# A fitted model's guesses (not calculations)

Task: estimate the ML-r²SCAN+rVV10 result for a-GeSiSe (atomic ratio Ge:Si:Se = 34:17:49) (remark: a learned potential made the glass).
Answer: formation energy -0.17 eV/atom

Task: estimate the ML-r²SCAN+rVV10 result for amorphous Sn33Zn24Mg21In22 oxide (remark: a learned potential made the glass).
Answer: formation energy -1.93 eV/atom

Q: What does ML-r²SCAN+rVV10 give for amorphous Hf81Zr14Y5 oxynitride with 47% N (remark: a learned potential made the glass)?
A: The formation energy is -2.76 eV/atom.

Task: estimate the ML-r²SCAN+rVV10 result for a-Zr22.4Si6.6Ta2.3Hf1.6O67.1 (remark: a learned potential made the glass).
Answer: formation energy -3.47 eV/atom

Task: estimate the ML-DFT (r2SCAN) result for amorphous Ni58B27Si15 (remark: a learned potential made the glass).
Answer: formation energy -0.24 eV/atom

Q: What does ML-r²SCAN+rVV10 give for a-Zr20Si6.1Nb6.1O67.7 (remark: a learned potential made the glass)?
A: The formation energy is -3.34 eV/atom.

Task: estimate the ML-r²SCAN+rVV10 result for amorphous Si47N39Al14 oxide (remark: a learned potential made the glass).
Answer: formation energy -2.39 eV/atom

Q: What does ML-DFT (r2SCAN) give for amorphous Fe50B47Ta3 (remark: a learned potential made the glass)?
A: The formation energy is -0.04 eV/atom.

Task: estimate the ML-r²SCAN+rVV10 result for a-Hf16.2Al15.4Si4.3O64.1 (remark: a learned potential made the glass).
Answer: formation energy -3.42 eV/atom

Task: estimate the ML-r²SCAN+rVV10 result for a-Al38.3Na2.9O58.8 (remark: a learned potential made the glass).
Answer: formation energy -3.18 eV/atom

Task: estimate the ML-r²SCAN+rVV10 result for a-Y22.6Ti7.4Zr7.1O62.9 (remark: a learned potential made the glass).
Answer: formation energy -3.74 eV/atom

Task: estimate the ML-r²SCAN+rVV10 result for GaInSb amorphous alloy (atomic ratio Ga:In:Sb = 47:15:38) (remark: a learned potential made the glass).
Answer: formation energy 0.03 eV/atom

Task: estimate the ML-r²SCAN+rVV10 result for amorphous Ga31Se69 (remark: a learned potential made the glass).
Answer: formation energy -0.42 eV/atom

Q: What does ML-DFT (r2SCAN) give for melt-quenched amorphous Zr12P80N8 (at.%) (remark: a learned potential made the glass)?
A: The formation energy is -0.34 eV/atom.

Q: What does ML-r²SCAN+rVV10 give for amorphous Sb55Ge6Te37S2 (remark: a learned potential made the glass)?
A: The formation energy is 0.06 eV/atom.

Task: estimate the ML-r²SCAN+rVV10 result for a-Zn30Ga8.5Si6.3O55.3 (remark: a learned potential made the glass).
Answer: formation energy -1.92 eV/atom

Task: estimate the ML-r²SCAN+rVV10 result for a-AlSiH (atomic ratio Al:Si:H = 4:76:20, 2.093 g/cm3) (remark: a learned potential made the glass).
Answer: formation energy 0.21 eV/atom

Q: What does ML-r²SCAN+rVV10 give for amorphous Sn48Al41K11 oxide (remark: a learned potential made the glass)?
A: The formation energy is -2.34 eV/atom.

Q: What does ML-DFT (r2SCAN) give for a-SiP4 (remark: a learned potential made the glass)?
A: The formation energy is -0.02 eV/atom.

Q: What does ML-r²SCAN+rVV10 give for a-Nb23.8Y6.7O69.5 (remark: a learned potential made the glass)?
A: The formation energy is -3.07 eV/atom.

Task: estimate the ML-DFT (r2SCAN) result for CoMoGeB amorphous alloy (atomic ratio Co:Mo:Ge:B = 73:7:7:13) (remark: a learned potential made the glass).
Answer: formation energy 0.08 eV/atom

Q: What does ML-DFT (r2SCAN) give for CoWFeHf amorphous alloy (atomic ratio Co:W:Fe:Hf = 57:19:14:10) (remark: a learned potential made the glass)?
A: The formation energy is 0.14 eV/atom.

Task: estimate the ML-r²SCAN+rVV10 result for zirconium amorphous alloy (3.149 g/cm3) (remark: a learned potential made the glass).
Answer: formation energy 0.27 eV/atom

Q: What does ML-r²SCAN+rVV10 give for a-IrSiH (atomic ratio Ir:Si:H = 6:84:10, 2.239 g/cm3) (remark: a learned potential made the glass)?
A: The formation energy is 0.15 eV/atom.

Q: What does ML-DFT (r2SCAN) give for FeCoB amorphous alloy (atomic ratio Fe:Co:B = 48:26:26) (remark: a learned potential made the glass)?
A: The formation energy is -0.01 eV/atom.

Q: What does ML-r²SCAN+rVV10 give for a-Ta22.2Si6.2Te1.2O70.4 (remark: a learned potential made the glass)?
A: The formation energy is -2.94 eV/atom.

Q: What does ML-DFT (r2SCAN) give for amorphous Hf73Ta27 (remark: a learned potential made the glass)?
A: The formation energy is 0.18 eV/atom.

Q: What does ML-r²SCAN+rVV10 give for a-InAlSiSe (atomic ratio In:Al:Si:Se = 49:11:12:28) (remark: a learned potential made the glass)?
A: The formation energy is -0.33 eV/atom.

Q: What does ML-r²SCAN+rVV10 give for a-Sn12.1Al8.4In6.4W6.7O66.4 (remark: a learned potential made the glass)?
A: The formation energy is -2.18 eV/atom.

Task: estimate the ML-r²SCAN+rVV10 result for a-GaZrO (atomic ratio Ga:Zr:O = 37:28:35, 2.037 g/cm3) (remark: a learned potential made the glass).
Answer: formation energy -1.89 eV/atom

Q: What does ML-r²SCAN+rVV10 give for amorphous In74Ti26 oxide (remark: a learned potential made the glass)?
A: The formation energy is -2.24 eV/atom.

Task: estimate the ML-r²SCAN+rVV10 result for a-In20Hf8.2Zn7.4Sn3.5O60.9 (remark: a learned potential made the glass).
Answer: formation energy -2.21 eV/atom